Machine-learning estimates, not calculations

1. Pt$_{5}$Se$_{4}$(001) on top of palladium sulfide (101): surrogate r²SCAN+rVV10 (remark: this method failed a lab check: work of separation) work of separation 1.14 J/m²
2. ScNi$_{2}$(100) on top of copper(111): surrogate r²SCAN+rVV10 work of separation 3.49 J/m²
3. IrGe(001) on top of disilicon dinitride oxide (100): surrogate r²SCAN+rVV10 (remark: this method failed a lab check: work of separation) work of separation 1.95 J/m²
4. pentaniobium trisilicide (110) on top of FeNi$_{3}$(111): surrogate r²SCAN+rVV10 work of separation 3.97 J/m²
5. rubidium fluoride (100) on top of magnesium selenide (100): surrogate r²SCAN+rVV10 work of separation 0.5 J/m²
6. P63/mcm Sc5Si3(0001) on Ccce AuSn4(001): surrogate r²SCAN+rVV10 work of separation 2.27 J/m²
7. niobium digermanide (0001) on top of hexagonal cadmium selenide (0001)A: surrogate r²SCAN+rVV10 (remark: this method failed a lab check: work of separation) work of separation 1.12 J/m²
8. PdCoO$_{2}$(0001) on top of TiIr$_{3}$(111): surrogate r²SCAN+rVV10 work of separation 5.65 J/m²
9. tantalum nitride (10-10) (P-6m2) on top of scandium monotelluride (10-11): surrogate r²SCAN+rVV10 work of separation 1.71 J/m²
10. NdHg(111) on top of zinc germanium nitride (100): surrogate r²SCAN+rVV10 (remark: this method failed a lab check: work of separation) work of separation 2.34 J/m²
11. Fm-3m Cs2TeCl6(111) on R-3m Sb2Te2Se(0001): surrogate r²SCAN+rVV10 work of separation 0.22 J/m²
12. YRh$_{2}$(110) on top of AlTi$_{4}$N$_{3}$(0001): surrogate r²SCAN+rVV10 work of separation 4.7 J/m²
13. strontium sulfide (100) on top of Hf$_{2}$N$_{2}$S(0001): surrogate r²SCAN+rVV10 work of separation 0.68 J/m²
14. Sc$_{3}$InN(111) on top of HoTl(111): surrogate r²SCAN+rVV10 work of separation 2.36 J/m²
15. SrPd$_{2}$(100) on top of VIr$_{3}$(100): surrogate r²SCAN+rVV10 work of separation 3.93 J/m²
16. P63/mmc Mg(0001) on P-3m1 Ta2C(0001): surrogate r²SCAN+rVV10 work of separation 3.37 J/m²
17. cobalt aluminide (110) coating on strontium orthotitanate (001): surrogate r²SCAN+rVV10 (remark: this method failed a lab check: a work of adhesion's change between two substrates) work of separation 0.94 J/m²
18. TaMoN(001) on top of cadmium telluride (110): surrogate r²SCAN+rVV10 (remark: this method failed a lab check: work of separation) work of separation 0.63 J/m²
19. Cmcm YGe3(010) on Pa-3 PtP2(100): surrogate r²SCAN+rVV10 (remark: this method failed a lab check: work of separation) work of separation 2.9 J/m²
20. hexagonal cadmium selenide (11-20) on top of rubidium iodide (100): surrogate r²SCAN+rVV10 work of separation 0.32 J/m²
21. vanadium aluminum carbide (0001) on top of KErTe$_{2}$(0001): surrogate r²SCAN+rVV10 (remark: this method failed a lab check: work of separation) work of separation 0.43 J/m²
22. rhenium(0001) on top of calcium hydride bromide (001): surrogate r²SCAN+rVV10 (remark: this method failed a lab check: work of separation) work of separation 0.32 J/m²
23. rhombohedral gallium oxide (01-12) on top of magnesium fluoride (110): surrogate r²SCAN+rVV10 work of separation 0.87 J/m²
24. Im-3m Li(100) on R-3m LiPb(10-11): surrogate r²SCAN+rVV10 work of separation 1.72 J/m²
25. Zr$_{5}$Te$_{4}$(100) on top of zinc(0001): surrogate r²SCAN+rVV10 work of separation 0.52 J/m²
26. AlB2-type yttrium disilicide (10-10) on top of Ru$_{5}$Si$_{3}$(010): surrogate r²SCAN+rVV10 work of separation 3.99 J/m²
27. Mn$_{3}$Ga(001) on top of palladium diarsenide (100): surrogate r²SCAN+rVV10 work of separation 2.77 J/m²
28. Fm-3m K2S(111) on R-3m Bi2Te2Se(0001): surrogate r²SCAN+rVV10 work of separation 0.23 J/m²
29. CuZn(110) coating on polar orthorhombic hafnia-type zirconia(100): surrogate r²SCAN+rVV10 (remark: this method failed a lab check: a work of adhesion's change between two substrates) work of separation 0.96 J/m²
30. lithium(110) coating on anatase-type titanium dioxide (001): surrogate r²SCAN+rVV10 (remark: this method failed a lab check: a work of adhesion's change between two substrates) work of separation 2.16 J/m²
31. dimolybdenum boride (001) on top of HfMo$_{2}$(100): surrogate r²SCAN+rVV10 work of separation 5.66 J/m²
32. antimony(0001) coating on thorium dioxide (110): surrogate r²SCAN+rVV10 (remark: this method failed a lab check: a work of adhesion's change between two substrates) work of separation 0.49 J/m²